These calculated values have been blurred a little, so none is exact.

If approximate HSE06 is used for Al on Ge's site next to Ga on Ge's site in diamond-cubic Ge (Fd-3m) (remark: Al_Ge–Ga_Ge(-1) may not be converged), the resulting transition level below conduction band (-1/-2) is about 0.85 eV.
The predicted electron barrier from the first layer into the second for the In$_{0.5}$Al$_{0.5}$As$_{0.375}$Sb$_{0.625}$–AlSb heterointerface, pseudomorphic on InAs(001), using approximate HSE06 + SOC, is about 0.3 eV.
Here the segregation energy (from the interior of Al0.25Ga0.75N) for Sb in place of N at the interface of Al0.25Ga0.75N on GaN(0001) (2.85×10¹⁴ per cm²) is given by approximate r²SCAN as about -0.45 eV.
The approximate r²SCAN number for the unrelaxed work of separation of crystalline Hf$_{3}$MoN$_{4}$/a-Al$_{2}$O$_{3}$ (remark: a learned potential made the glass) is 0.88 J/m².
System: N migration by the vacancy mechanism in ZrO2 (P21/c, monoclinic, on O's site, paired with a vacancy of O, charge +1); functional: approximate r²SCAN; upper bound on the migration barrier (in all three dimensions): 2.5 eV.
Note on Bi$_{2}$SiO$_{5}$(100) [Cmc2$_{1}$] on a GaAs(110) [F$\bar{4}$3m] substrate: valence offset (film less substrate) with approximate r2SCAN+rVV10 with HSE06 band edges is about -2.04 eV.
In approximate r2SCAN with HSE06 band edges, the electron barrier associated with Sc3RuC4 on ZnO(000-1) (remark: this method failed its lab check) is -0.64 eV.
Turning to As substituting for Ge or Si at the interface of Ge grown on Si$_{0.25}$Ge$_{0.75}$(001) (1.59 × 10¹⁴ atoms per square centimeter) (remark: the alloy is an ordered stand-in), the approximate r²SCAN energy relative to the main interface site (in place of Ge, in the first atomic layer of Si0.25Ge0.75) amounts to about 0.02 eV.
The approximate PBE0 data give the metastable transition level above valence band (-2/-3) for the $\mathrm{Ta_{Hf}}$–$\mathrm{Zr_{Hf}}$ pair in ferroelectric orthorhombic HfO$_{2}$ as 5.5 eV.
If you need the energy relative to the main interface site (in place of As, in the third atomic layer of GaAs) for Sb substituting for As at the Al$_{0.5}$Ga$_{0.5}$As/GaAs(001) heterointerface (1.56 × 10¹⁴ atoms per square centimeter), approximate HSE06 gives about -0.02 eV.
For magnesium in hexagonal close-packed cobalt at 800 K, the segregation energy at the deepest site at the approximate r²SCAN level of theory is about -0.83 eV.
